ML-r2SCAN predicts that Y4CuIn3 [P4/mmm] has an absorption of a small sphere in water (400 to 700 nm) of 15.2 μm²/μm³.
ML-r2SCAN predicts that Ba2Au3Al6 [P-62m] has an absorption of a small sphere in water (400 to 700 nm) of 18.8 μm²/μm³.
ML-r2SCAN predicts that MnNi2Pt9 [P4/mmm] has an absorption of a small sphere in water (400 to 700 nm) of 12.3 μm²/μm³.
ML-r2SCAN gives YZnGa3 [I-4m2] an absorption of a small sphere in water (400 to 700 nm) of 10.2 μm²/μm³.
ML-r2SCAN predicts that Y3Zr3In4PdAu [Cmc2_1] has an absorption of a small sphere in water (400 to 700 nm) of 17.7 μm²/μm³.
ML-r2SCAN predicts that Hf4Ni2SbP [Pm] has an absorption of a small sphere in water (400 to 700 nm) of 14.1 μm²/μm³.
ML-r2SCAN gives Mo5Ir3 [Cmmm] an absorption of a small sphere in water (400 to 700 nm) of 8.03 μm²/μm³.
ML-r2SCAN gives Sr2ZnSi3 [Fmmm] an absorption of a small sphere in water (400 to 700 nm) of 10.9 μm²/μm³.
ML-r2SCAN+rVV10 predicts that Ni2Bi2P3Pd2 [C2/m] has an absorption of a small sphere in water (400 to 700 nm) of 14.1 μm²/μm³.
ML-r2SCAN gives LaMgNiAg [F-43m] an absorption of a small sphere in water (400 to 700 nm) of 23.3 μm²/μm³.
ML-r2SCAN predicts that Ca2VN2 [C2/m] has an absorption of a small sphere in water (400 to 700 nm) of 14.5 μm²/μm³.
ML-r2SCAN gives U7NbCo24Si14C2 [P-3m1] an absorption of a small sphere in water (400 to 700 nm) of 12.4 μm²/μm³.
ML-r2SCAN gives Sr2MgY4Sn3 [Cm] an absorption of a small sphere in water (400 to 700 nm) of 17.4 μm²/μm³.
ML-r2SCAN gives Ca5La5Fe3Ge3 [P6_3/mcm] an absorption of a small sphere in water (400 to 700 nm) of 17.1 μm²/μm³.
ML-r2SCAN predicts that Ca2SnN [P2_1/m] has an absorption of a small sphere in water (400 to 700 nm) of 22.0 μm²/μm³.
ML-r2SCAN predicts that ScZnAl2 [P4/mmm] has an absorption of a small sphere in water (400 to 700 nm) of 11.7 μm²/μm³.
ML-r2SCAN gives Sc3PtAl2 [P4/mmm] an absorption of a small sphere in water (400 to 700 nm) of 16.3 μm²/μm³.
ML-r2SCAN gives Y5RuTa2 [Pbam] an absorption of a small sphere in water (400 to 700 nm) of 15.4 μm²/μm³.
ML-r2SCAN predicts that Zr6Mn24Nb2Al3Au3 [P-3m1] has an absorption of a small sphere in water (400 to 700 nm) of 13.7 μm²/μm³.
ML-r2SCAN gives Ba2SrSc2AlGa2 [R3m] an absorption of a small sphere in water (400 to 700 nm) of 21.6 μm²/μm³.
ML-r2SCAN gives HfZr3Ga6Si2Ir2 [Imm2] an absorption of a small sphere in water (400 to 700 nm) of 11.5 μm²/μm³.
ML-r2SCAN gives Au5Ge2Al [Cm] an absorption of a small sphere in water (400 to 700 nm) of 14.4 μm²/μm³.
ML-r2SCAN predicts that La4Zr5GeAs4P3 [I4/mmm] has an absorption of a small sphere in water (400 to 700 nm) of 13.1 μm²/μm³.
ML-r2SCAN gives Ca2Ir4NiGe3 [P-4m2] an absorption of a small sphere in water (400 to 700 nm) of 16.9 μm²/μm³.